ML-HSE06 + spin-orbit coupling predicts that Si0.8125Ge0.0625Sn0.125/Ge0.75Si0.25 on GaAs(110) (remark: this method failed a lab check) has an E_v(Si0.8125Ge0.0625Sn0.125) - E_v(Si0.25Ge0.75) of -0.23 eV. ML-HSE06 + spin-orbit coupling predicts that AlSb0.25As0.75/Al0.125In0.875As on InP(001) (remark: this method failed a lab check) has an E_v(AlAs0.75Sb0.25) - E_v(In0.875Al0.125As) of -0.19 eV. ML-HSE06 + spin-orbit coupling gives GaP0.625As0.375/Ga0.5Al0.5As on Ge(110) (remark: this method failed a lab check) an E_v(GaAs0.375P0.625) - E_v(Al0.5Ga0.5As) of 0.09 eV. ML-HSE06 + spin-orbit coupling predicts that InAs/InAs0.375P0.625 on Zn0.125Cd0.875Se(001) (remark: this method failed a lab check) has an E_v(InAs) - E_v(InAs0.375P0.625) of 0.25 eV. ML-HSE06 + spin-orbit coupling gives Ga0.3125In0.6875As/In0.75Al0.25As0.5625Sb0.4375 on GaAs(001) (remark: this method failed a lab check) an E_v(In0.6875Ga0.3125As) - E_v(In0.75Al0.25As0.5625Sb0.4375) of -0.50 eV. ML-HSE06 + spin-orbit coupling gives Ge0.875Si0.125/Ge0.40625Si0.59375 on GaAs(110) (remark: this method failed a lab check) an E_v(Si0.125Ge0.875) - E_v(Si0.59375Ge0.40625) of 0.29 eV. ML-HSE06 + spin-orbit coupling predicts that Ga0.75Al0.25N/ZnO on GaN(10−10) (remark: this method failed a lab check) has an E_v(Al0.25Ga0.75N) - E_v(ZnO) of -0.21 eV. ML-HSE06 + spin-orbit coupling predicts that In0.3125Al0.6875As0.0625P0.9375/Al0.5In0.5As on InAs(001) (remark: this method failed a lab check) has an E_v(In0.3125Al0.6875As0.0625P0.9375) - E_v(In0.5Al0.5As) of -0.15 eV. ML-HSE06 + spin-orbit coupling gives MgSe/Al0.5625In0.4375Sb on GaSb(001) (remark: this method failed a lab check) an E_v(MgSe) - E_v(In0.4375Al0.5625Sb) of -2.26 eV. ML-HSE06 + spin-orbit coupling predicts that In0.75Al0.25As0.8125P0.1875/InP on Hg0.1875Cd0.8125S(110) (remark: this method failed a lab check) has an E_v(In0.75Al0.25As0.8125P0.1875) - E_v(InP) of 0.31 eV. ML-HSE06 + spin-orbit coupling gives Hg0.5Cd0.25Mg0.25Se/MgSe on GaAs(001) (remark: this method failed a lab check) an E_v(Hg0.5Cd0.25Mg0.25Se) - E_v(MgSe) of 1.01 eV. ML-HSE06 + spin-orbit coupling gives GaSb/In0.5Al0.4375Ga0.0625As on In0.25Al0.75As(001) (remark: this method failed a lab check) an E_v(GaSb) - E_v(In0.5Al0.4375Ga0.0625As) of 1.19 eV. ML-HSE06 + spin-orbit coupling gives CdTe/CdTe0.875Se0.125 on MgTe(001) (remark: this method failed a lab check) an E_v(CdTe) - E_v(CdSe0.125Te0.875) of 0.06 eV. ML-HSE06 + spin-orbit coupling gives AlAs/In0.5Ga0.5As on In0.75Al0.25As(001) (remark: this method failed a lab check) an E_v(AlAs) - E_v(In0.5Ga0.5As) of -0.37 eV. ML-HSE06 + spin-orbit coupling predicts that InAs/In0.125Al0.0625Ga0.8125As0.0625Sb0.9375 on GaAs0.1875Sb0.8125(001) (remark: this method failed a lab check) has an E_v(InAs) - E_v(In0.125Al0.0625Ga0.8125As0.0625Sb0.9375) of -0.62 eV. ML-HSE06 + spin-orbit coupling gives GaSb0.625As0.375/GaAs on GaAs(001) (remark: this method failed a lab check) an E_v(GaAs0.375Sb0.625) - E_v(GaAs) of 0.81 eV. ML-HSE06 + spin-orbit coupling gives Ga0.0625In0.9375As/In0.6875Al0.25Ga0.0625As0.9375Sb0.0625 on In0.875Al0.125As(001) (remark: this method failed a lab check) an E_v(In0.9375Ga0.0625As) - E_v(In0.6875Al0.25Ga0.0625As0.9375Sb0.0625) of 0.04 eV. ML-HSE06 + spin-orbit coupling predicts that Ga0.125In0.875As/Al0.875In0.125As on InP(001) (remark: this method failed a lab check) has an E_v(In0.875Ga0.125As) - E_v(In0.125Al0.875As) of 0.45 eV. ML-HSE06 + spin-orbit coupling gives InP0.8125As0.1875/Al0.375In0.625P on InP(001) (remark: this method failed a lab check) an E_v(InAs0.1875P0.8125) - E_v(In0.625Al0.375P) of 0.18 eV. ML-HSE06 + spin-orbit coupling predicts that InP0.875As0.125/Ga0.3125Al0.6875Sb on InP(001) (remark: this method failed a lab check) has an E_v(InAs0.125P0.875) - E_v(Al0.6875Ga0.3125Sb) of -0.95 eV. ML-HSE06 + spin-orbit coupling predicts that Al0.125In0.875P/GaSb on InAs(110) (remark: this method failed a lab check) has an E_v(In0.875Al0.125P) - E_v(GaSb) of -0.94 eV. ML-HSE06 + spin-orbit coupling predicts that Cd0.875Hg0.125S/In0.125Al0.875As0.125Sb0.875 on InP(001) (remark: this method failed a lab check) has an E_v(Hg0.125Cd0.875S) - E_v(In0.125Al0.875As0.125Sb0.875) of -1.74 eV. ML-HSE06 + spin-orbit coupling gives Ga0.5Al0.5As/Ga0.6875Al0.3125As on AlAs0.5P0.5(001) (remark: this method failed a lab check) an E_v(Al0.5Ga0.5As) - E_v(Al0.3125Ga0.6875As) of -0.11 eV. ML-HSE06 + spin-orbit coupling gives In0.625Ga0.375As0.6875P0.3125/Al0.5In0.5As on InP(110) (remark: this method failed a lab check) an E_v(In0.625Ga0.375As0.6875P0.3125) - E_v(In0.5Al0.5As) of 0.16 eV.